Every entry in this file is a machine-learned estimate of what the listed functional would return, not a calculated or measured result. Some random noise has been added.

For a system consisting of a defect pair in SiO2 (P3221) with Te on the O sublattice next to a single Pd atom replacing Si, the surrogate HSE06 neutral-state binding energy is 4.2 eV.
The short answer is that the surrogate r2SCAN interfacial work of separation for an interface holding O impurities at 7.6e14 cm⁻² between Ag(001) and Al-ended 211 MAX-type Ti2AlN(0001) (remark: not checked against measurements) is 0.7 J/m².
For the nearest-neighbour pair of one Mn atom in place of a host Si atom and interstitial Nb in silicon, we find the surrogate HSE06 neutral complex binding energy to be about 2.7 eV.
The surrogate r2SCAN result for the segregation energy of interstitial W at an interface site in the amorphous Y2O3/Si(001) stack (remark: an idealized interface; a learned potential made the glass) is about 0.0 eV.
